# Neural-network predictions for possibly hypothetical materials (not simulated directly)

| formula | space group | case | functional | remark | result |
|---|---|---|---|---|---|
| ZrIr2 deposited on F-terminated diamond(110) | - | - | ML-r²SCAN with HSE06 band edges | this method failed a lab check | φ_Bn 0.7 eV |
| Au2InGaTe4 | P-6m2 | neutral Va(Ga), Ga-rich chemical potentials | ML-r²SCAN+rVV10 | - | formation energy 1.5 eV |
| Ca3Mg6Ge2RuO18 | R-3 | - | ML-r2SCAN | - | predicted electronic band gap 0.4 eV |
| amorphous Si0.74Al0.26O0.748N0.748 | - | - | ML-r²SCAN with HSE06's shift | a learned potential made the glass; this method failed a lab check | predicted optical band gap (Tauc) 5.2 eV |
| HfRh3 deposited on SiGe(110) | - | - | ML-r2SCAN | - | interface energy per unit area -0.6 J m-2 |
| CdB6C16N10O6F6 | P2_1/c | - | ML-HSE06 | - | predicted electronic band gap 3.9 eV |
| NaCaBiWO6 | R3 | - | ML-r2SCAN | - | high-frequency relative permittivity 4.5 |
| MgTi(AlSe3)2 | R-3 | (2-1-16) surface | ML-r²SCAN+U | - | surface energy 0.3 J m-2 |
| amorphous Ta46S28Y26 oxide | - | - | an ML model of a learned potential | - | mass density 5.5 g/cc |
| amorphous Ba56Na44 oxide | - | - | ML-r²SCAN+rVV10 | a learned potential made the glass | mass density 4.8 g/cc |
| CoGe | P63/mmc | (10-10) surface | ML-BEEF-vdW, on RPBE's structures | - | E_ads of OH (BEEF-vdW) -0.2 eV |
| Nd3Cu16Se7S6 | I-43m | - | ML-r²SCAN, quasi-harmonic to first order | - | α_V/3 at 300 K (r2SCAN) 16 ppm/°C |
| LiNiZr2F11 | C2/m | - | ML-r²SCAN+U | - | effective hole mass 28 m_0 |
| tetragonal Bi2O2Se(101)/tetragonal LaOBr(001) heterointerface | - | - | ML-r²SCAN+rVV10 with HSE06 band edges | - | valence band lineup (Bi2O2Se measured from LaOBr) 3.1 eV |
| Na3InS3 | C2/c | - | ML-GW (G₀W₀@r²SCAN) | - | predicted electronic band gap 4.2 eV |
| HfTi2N3 | I4/mmm | (101) facet | ML-PBEsol | - | work function φ 3.1 eV |
| ZnBe4Te5 | I-4 | - | ML-r²SCAN+rVV10 | - | formation energy from the elements -0.5 eV/atom |
| Co2O3 (cobalt(III) oxide) | C2/m | Y(Co) | ML-HSE06 | further charges may be stable | (0/-1) charge transition level above the VBM 2.6 eV |
| Mn8N | P4_2/mnm | (211) facet | ML-PBEsol | - | surface energy 2.8 J m-2 |
| NaSrYBr6 | P-1 | - | ML-r²SCAN+rVV10 | - | electron band mass 3 m_0 |
| film of Ir(001) on WO3(010) | - | - | ML-r²SCAN+rVV10 with HSE06 band edges | - | φ_Bn 0.1 eV |
| Mg4ZrAs4 | P-1 | - | ML-r2SCAN | without LO-TO splitting | highest-frequency Γ mode without LO–TO splitting 325 1/cm |
| Mn4Fe6AgSn5Pt2 | Cmcm | (041) facet | ML-r2SCAN | - | work function φ 4.3 eV |
| AgZn4Ga | F-43m | - | ML-r2SCAN | - | unscreened plasma frequency ω_p from the r²SCAN functional 7.5 eV |
| orthorhombic BaCu2Se2(001) with a wurtz-stannite Cu2MgSiS4(010) overlayer | - | - | ML-r²SCAN+rVV10 | this method failed a lab check | separation work 0.7 J m-2 |
| Na2Cd2O3 | P2_1/c | - | ML-r2SCAN | - | K_0 67 GPa |
| K2SiSeS2 | C2/m | - | ML-G0W0 with spin-orbit coupling | - | predicted electronic band gap 4.8 eV |
| KSr7AcMg7Ge8 | Pnma | - | ML-r2SCAN | - | electron band mass 0.4 m_0 |
| C4H10Cl4MoO2 | Cc | - | ML-HSE06 | - | predicted electronic band gap 1.9 eV |
| Hf2Tc5PtB | I4mm | - | ML-r²SCAN, quasi-harmonic to first order | - | α_V/3 at 300 K (r2SCAN) 6 ppm/°C |
| amorphous Si61Al33Y6 oxynitride with 19% N | - | - | ML-r2SCAN | a learned potential made the glass | predicted electronic gap counting tail states 3.8 eV |
| NaGaOS | Cmc21 | - | ML-r2SCAN | - | ε_∞ (r2SCAN) 3.6 |